Estimates, from a fitted model

For each compound: ML-estimated thermal conductivity [W/(cm K)]; ML-estimated Young's modulus E [GPa]
InPTeSe2: 0.009 30.8
Sr2KReO6: 0.017 96
Cmc21 Li2GeTe3: 0.015 22.9
HSrIO: 0.018 31.0
C2/m Ga4Co11Bi4Br16: 0.011 32.3
VCuSb: 0.048 124
HoAuAs2: 0.14 98
Na2YbYF8: 0.026 93
Mn0.2Zn0.8SiN2Yb0.02O0.03: 0.10 253
Nd4(GeO4)3: 0.025 144
Nd3C2BrO8: 0.016 98
Nb4SnTe4: 0.013 77
AlCr3AgTe5Se12: 0.008 35.6
Zr0.2Si0.8O2: 0.046 139
Zr0.95Ru0.05O2: 0.057 230
RbLaSeO: 0.020 63